{"formula": "C6H4F3N", "sg": "P212121", "xc": "ML-r2SCAN+rVV10 shifted to the HSE06 gap", "optical birefringence (λ → ∞)": 0.21}
{"formula": "monoclinic CuRb₂Br₄", "sg": "C2/m, monoclinic", "xc": "ML-r2SCAN+rVV10 shifted to the HSE06 gap", "optical birefringence (λ → ∞)": 0.20}
{"formula": "orthorhombic Al₄SmC₃N", "sg": "P2₁2₁2, orthorhombic", "xc": "ML-r2SCAN shifted to the HSE06 gap", "optical birefringence (λ → ∞)": 0.10}
{"formula": "rhombohedral PdCaO₃", "sg": "R3̄c, rhombohedral", "xc": "ML-r2SCAN shifted to the HSE06 gap", "optical birefringence (λ → ∞)": 0.09}
{"formula": "monoclinic MnP₂S₆", "sg": "C2, monoclinic", "xc": "ML-r2SCAN+rVV10 shifted to the HSE06 gap", "optical birefringence (λ → ∞)": 0.6}
{"formula": "orthorhombic CuLaTe₂", "sg": "Pmc2₁, orthorhombic", "xc": "ML-r2SCAN+rVV10 shifted to the HSE06 gap", "optical birefringence (λ → ∞)": 0.15}
{"formula": "Sc3AuO6", "sg": "P-1", "xc": "ML-r2SCAN shifted to the HSE06 gap", "optical birefringence (λ → ∞)": 0.27}
{"formula": "orthorhombic ReAc₃O₇", "sg": "Cmcm, orthorhombic", "xc": "ML-r2SCAN shifted to the HSE06 gap", "optical birefringence (λ → ∞)": 0.10}
{"formula": "triclinic C₆H₁₂Na₂O₁₂S₂", "sg": "P1̄, triclinic", "xc": "ML-r2SCAN+rVV10 shifted to the HSE06 gap", "optical birefringence (λ → ∞)": 0.3}
{"formula": "K16In2Br3Cl15", "sg": "P3m1", "xc": "ML-r2SCAN+rVV10 shifted to the HSE06 gap", "optical birefringence (λ → ∞)": 0.005}
{"formula": "Ca2WO5", "sg": "Pnma", "xc": "ML-r2SCAN shifted to the HSE06 gap", "optical birefringence (λ → ∞)": 0.05}
{"formula": "trigonal Sc₃DySr₄I₄O₂₄", "sg": "P3̄1c, trigonal", "xc": "ML-r2SCAN shifted to the HSE06 gap", "optical birefringence (λ → ∞)": 0.05}
{"formula": "orthorhombic Al₃ZnGeN₅", "sg": "C222₁, orthorhombic", "xc": "ML-r2SCAN shifted to the HSE06 gap", "optical birefringence (λ → ∞)": 0.010}
{"formula": "monoclinic Cr₃Si₄O₁₂", "sg": "C2, monoclinic", "xc": "ML-r2SCAN+U shifted to the HSE06 gap", "optical birefringence (λ → ∞)": 0.06}
{"formula": "monoclinic ZrMnY₂S₆", "sg": "P2₁/c, monoclinic", "xc": "ML-r2SCAN shifted to the HSE06 gap", "optical birefringence (λ → ∞)": 0.09}
{"formula": "P30H22Mg6", "sg": "I212121", "xc": "ML-r2SCAN+rVV10 shifted to the HSE06 gap", "optical birefringence (λ → ∞)": 0.09}
{"formula": "rhombohedral NbBa₃KO₆", "sg": "R3̄c, rhombohedral", "xc": "ML-r2SCAN shifted to the HSE06 gap", "optical birefringence (λ → ∞)": 0.018}
{"formula": "hexagonal BaH₆F₈", "sg": "P6̄2c, hexagonal", "xc": "ML-r2SCAN shifted to the HSE06 gap", "optical birefringence (λ → ∞)": 0.014}
{"formula": "monoclinic CrCuP₄O₁₂", "sg": "C2, monoclinic", "xc": "ML-r2SCAN+U shifted to the HSE06 gap", "optical birefringence (λ → ∞)": 0.06}
{"formula": "trigonal Cs₃Nb₃O₁₂B₂", "sg": "P31m, trigonal", "xc": "ML-r2SCAN shifted to the HSE06 gap", "optical birefringence (λ → ∞)": 0.04}
{"formula": "triclinic C₁₄H₁₇Sb₃O₄", "sg": "P1̄, triclinic", "xc": "ML-r2SCAN+rVV10 shifted to the HSE06 gap", "optical birefringence (λ → ∞)": 0.15}
{"formula": "monoclinic HoY₃KCs₃F₁₆", "sg": "P2, monoclinic", "xc": "ML-r2SCAN shifted to the HSE06 gap", "optical birefringence (λ → ∞)": 0.007}
{"formula": "orthorhombic BeNO₃F", "sg": "I2₁2₁2₁, orthorhombic", "xc": "ML-r2SCAN+rVV10 shifted to the HSE06 gap", "optical birefringence (λ → ∞)": 0.19}
{"formula": "rhombohedral PbVCl₆", "sg": "R3̄, rhombohedral", "xc": "ML-r2SCAN+U shifted to the HSE06 gap", "optical birefringence (λ → ∞)": 0.11}
{"formula": "triclinic C₆H₁₂Li₂O₁₂S₂", "sg": "P1̄, triclinic", "xc": "ML-r2SCAN+rVV10 shifted to the HSE06 gap", "optical birefringence (λ → ∞)": 0.3}
{"formula": "monoclinic Nb₂Mg₂O₇", "sg": "C2/c, monoclinic", "xc": "ML-r2SCAN shifted to the HSE06 gap", "optical birefringence (λ → ∞)": 0.07}
{"formula": "triclinic N₁₈H₁₀F₆", "sg": "P1̄, triclinic", "xc": "ML-r2SCAN+rVV10 shifted to the HSE06 gap", "optical birefringence (λ → ∞)": 0.4}
{"formula": "tetragonal PaLiK₂F₈", "sg": "I4̄m2, tetragonal", "xc": "ML-r2SCAN shifted to the HSE06 gap", "optical birefringence (λ → ∞)": 0.007}
{"formula": "rhombohedral Re₃Sr₂BaN₈", "sg": "R3m, rhombohedral", "xc": "ML-r2SCAN shifted to the HSE06 gap", "optical birefringence (λ → ∞)": 0.26}
{"formula": "Cu2InGaS4", "sg": "I-42m", "xc": "ML-r2SCAN shifted to the HSE06 gap", "optical birefringence (λ → ∞)": 0.06}
{"formula": "monoclinic MoErO₄Br", "sg": "C2/m, monoclinic", "xc": "ML-r2SCAN shifted to the HSE06 gap", "optical birefringence (λ → ∞)": 0.15}
{"formula": "rhombohedral CdCs₄Sb₂F₁₂", "sg": "R3̄m, rhombohedral", "xc": "ML-r2SCAN+rVV10 shifted to the HSE06 gap", "optical birefringence (λ → ∞)": 0.014}